Estimates for ideal, clean interfaces

When Sb2Te2Se(0001) with a SrN2O6(111) overlayer is calculated with ML-r2SCAN+rVV10, the work of interfacial separation is 0.2 J/m2.
We ran ML-r2SCAN+rVV10 on Au(100) with a PdHg(110) overlayer and found that its work of interfacial separation is 2.23 J/m2.
We ran ML-r2SCAN+rVV10 on the interface between Hf(0001) and WB(112) (remark: this method has passed no lab check, and failed one on pairs that react) and found that its work of separation (WoS) is 4.76 J/m2.
When the interface between Ni(111) and TiSi-terminated Ti5Si3(10−11) is calculated with ML-r2SCAN+rVV10 (remark: this method has passed no lab check, and failed one on pairs that react), the work of separation (WoS) is 4.01 J/m2.
When ZnAs2(100) with a Ti2GaC(0001) overlayer is calculated with ML-r2SCAN+rVV10 (remark: this method failed a lab check: work of separation), the work of interfacial separation is 2.51 J/m2.
When Fm-3m Pb(100) on P63/mmc Na3P(0001) is calculated with ML-r2SCAN+rVV10 (remark: this method failed a lab check: work of separation), the work of interfacial separation is 0.63 J/m2.
When GaSe(0001) (P6_3/mmc) with a Bi2Te3(0001) overlayer is calculated with ML-r2SCAN+rVV10, the work of interfacial separation is 0.21 J/m2.
We ran ML-r2SCAN+rVV10 on Bi2Se3(0001) with a ZrSi2(010) overlayer (remark: this method failed a lab check: work of separation) and found that its work of interfacial separation is 1.73 J/m2.
We ran ML-r2SCAN+rVV10 on P-3m1 Sb2Te(0001) on P4/nmm ZrS(001) and found that its work of interfacial separation is 0.45 J/m2.
When FePt(001) with a Ti3SiC2(0001) overlayer is calculated with ML-r2SCAN+rVV10, the work of interfacial separation is 5.83 J/m2.
We ran ML-r2SCAN+rVV10 on cubic C(100) with a Ta5Ge3(110) overlayer (remark: this method failed a lab check: work of separation) and found that its work of interfacial separation is 6.13 J/m2.
When Er(10-11) with a FePt(001) overlayer is calculated with ML-r2SCAN+rVV10, the work of interfacial separation is 4.19 J/m2.
When CaCO3(10-14) with a SbI3(01-12) overlayer is calculated with ML-r2SCAN+rVV10, the work of interfacial separation is 0.29 J/m2.
When YB4(110) with a Rh(110) overlayer is calculated with ML-r2SCAN+rVV10, the work of interfacial separation is 4.69 J/m2.
When MgBr2(0001) with a HfIr3(100) overlayer is calculated with ML-r2SCAN+rVV10 (remark: this method failed a lab check: work of separation), the work of interfacial separation is 0.41 J/m2.
We ran ML-r2SCAN+rVV10 on Pa-3 CuS2(110) on F-43m CdTe(110) (remark: this method failed a lab check: work of separation) and found that its work of interfacial separation is 0.34 J/m2.